# Output of a DFT surrogate for known or invented materials (not first-principles results)

SrScAg3Ge2PtAu2 [P4mm, no. 99] was studied in ML-r2SCAN meta-GGA, where its E_form equals -0.48 eV per atom.